Values estimated by a neural network for known or invented materials:

With ML-r²SCAN+rVV10, we obtain for the (112̄2) surface of trigonal rubidium magnesium scandium chloride (RbMgScCl₆) in P3̄1c, trigonal an ionisation energy of 7.57 eV. Calculations on the (110) surface of orthorhombic zinc zirconium sulfide (Zn₃ZrS₅) in Pmma, orthorhombic with ML-r2SCAN yield an ionisation energy of 6.13 eV. With ML-r²SCAN+rVV10, we obtain for the (100) surface of cubic rubidium niobium selenide (Rb₃NbSe₄) in I4̄3m, cubic an ionisation energy of 4.98 eV. With ML-r²SCAN+rVV10, we obtain for the (100) surface of ZnBeTe2 in Pna21 an ionisation energy of 5.52 eV. With ML-r2SCAN, we obtain for the (201) surface of monoclinic magnesium niobium nickel oxide (MgNb₄Ni₃O₁₂) in C2/c, monoclinic an ionisation energy of 4.03 eV. With ML-r2SCAN, we obtain for the (110) surface of monoclinic lithium praseodymium tin oxide (LiPrSn₂O₆) in C2/c, monoclinic (remark: 4f levels left out) an ionisation energy of 6.65 eV. With ML-r²SCAN+rVV10, we obtain for the (10-1) surface of Zr3Ti2N10O35 in P1 an ionisation energy of 8.06 eV. With ML-r2SCAN, we obtain for the rhombohedral rubidium hexaiodotellurate (011̄2) surface in R3̄, rhombohedral an ionisation energy of 6.21 eV. With ML-r²SCAN+rVV10, we obtain for the monoclinic 2,5-dithiobiurea (112̄) surface in C2/c, monoclinic an ionisation energy of 5.85 eV. Calculations on the cubic WFeBaNaO₆ (100) surface in F4̄3m, cubic with ML-r2SCAN yield an ionisation energy of 4.20 eV. Calculations on the cubic lutetium titanate (111) surface in Fd3̄m, cubic with ML-r²SCAN+U+rVV10 yield an ionisation energy of 6.63 eV. With ML-r2SCAN, we obtain for the (0001) surface of IrAlO3 in R-3 an ionisation energy of 4.96 eV.